formula	theory	remark	hole barrier from the first layer into the second [eV]
BiGaO₃/YₓBi₁₋ₓScO₃ (x = 0.5) heterostructure, pseudomorphic on KTa₀.₇₅Nb₀.₂₅O₃(001)	an ML model of a dielectric-dependent hybrid + spin-orbit coupling	this method failed a lab check	0.01
β-(AlₓGa₁₋ₓ)₂O₃ (x = 0.375)/β-(InₓGa₁₋ₓ)₂O₃ (x = 0.125) heterostructure, pseudomorphic on β-Al₀.₅In₀.₅GaO₃(001)	an ML model of a dielectric-dependent hybrid + spin-orbit coupling	this method failed a lab check	0.01
β-(AlₓGa₁₋ₓ)₂O₃ (x = 0.375)/β-AlₓIn₁₋ₓGaO₃ (x = 0.75) heterostructure, pseudomorphic on β-Al₀.₂₅Ga₁.₇₅O₃(010)	an ML model of a dielectric-dependent hybrid + spin-orbit coupling	this method failed a lab check	0.00
β-Al₀.₅In₀.₂₅Ga₁.₂₅O₃/β-AlGaO₃ heterostructure, pseudomorphic on β-AlGaO₃(001)	an ML model of a dielectric-dependent hybrid + spin-orbit coupling	this method failed a lab check	0.24
β-(AlₓGa₁₋ₓ)₂O₃ (x = 0.625)/β-(AlₓGa₁₋ₓ)₂O₃ (x = 0.25) heterostructure, pseudomorphic on β-In₀.₂₅Ga₁.₇₅O₃(010)	an ML model of a dielectric-dependent hybrid + spin-orbit coupling	this method failed a lab check	-0.14
β-Ga₂O₃/β-(AlₓGa₁₋ₓ)₂O₃ (x = 0.75) heterostructure, pseudomorphic on β-Ga₂O₃(−201)	an ML model of a dielectric-dependent hybrid + spin-orbit coupling	this method failed a lab check	0.36
β-Al0.75In0.25GaO3/β-Al0.5In0.5GaO3 on β-In0.25Ga1.75O3(010)	an ML model of a dielectric-dependent hybrid + spin-orbit coupling	this method failed a lab check	-0.16
β-Al0.75In0.5Ga0.75O3/β-Al1.25In0.25Ga0.5O3 on β-AlIn0.5Ga0.5O3(−201)	an ML model of a dielectric-dependent hybrid + spin-orbit coupling	this method failed a lab check	0.40
β-AlGaO₃/β-Al₀.₂₅In₀.₅Ga₁.₂₅O₃ heterostructure, pseudomorphic on β-Ga₂O₃(010)	an ML model of a dielectric-dependent hybrid + spin-orbit coupling	this method failed a lab check	-0.15
β-(AlₓGa₁₋ₓ)₂O₃ (x = 0.375)/β-AlₓIn₁₋ₓGaO₃ (x = 0.5) heterostructure, pseudomorphic on β-AlGaO₃(010)	an ML model of a dielectric-dependent hybrid + spin-orbit coupling	this method failed a lab check	-0.28
β-(AlₓGa₁₋ₓ)₂O₃ (x = 0.375)/β-AlGaO₃ heterostructure, pseudomorphic on β-Al₁.₂₅In₀.₂₅Ga₀.₅O₃(001)	an ML model of a dielectric-dependent hybrid + spin-orbit coupling	this method failed a lab check	0.06
PbSnO3/LaScO3 on PrScO3(001)	an ML model of a dielectric-dependent hybrid + spin-orbit coupling	this method failed a lab check	0.57
BaTiO₃/SrₓPb₁₋ₓSnO₃ (x = 0.5) heterostructure, pseudomorphic on Ba₀.₅Ca₀.₅HfO₃(001)	an ML model of a dielectric-dependent hybrid + spin-orbit coupling	this method failed a lab check	-0.02
LaScₓY₁₋ₓO₃ (x = 0.5)/SrZrₓTi₁₋ₓO₃ (x = 0.25) heterostructure, pseudomorphic on BaSn₀.₂₅Ti₀.₇₅O₃(001)	an ML model of a dielectric-dependent hybrid + spin-orbit coupling	this method failed a lab check	-0.13
SrSnO3/K0.5Ag0.5Ta0.5Sb0.5O3 on LaAlO3(001)	an ML model of a dielectric-dependent hybrid + spin-orbit coupling	this method failed a lab check	-0.65
SrZrₓHf₁₋ₓO₃ (x = 0.75)/CaₓPb₁₋ₓSnO₃ (x = 0.5) heterostructure, pseudomorphic on SrTiO₃(001)	an ML model of a dielectric-dependent hybrid + spin-orbit coupling	this method failed a lab check	-1.25